Machine-learning estimates, not calculations

Task: estimate the ML-r2SCAN result for migration of the magnesium interstitial in 3C-silicon carbide (+2 charge state).
Answer: migration barrier 2.57 eV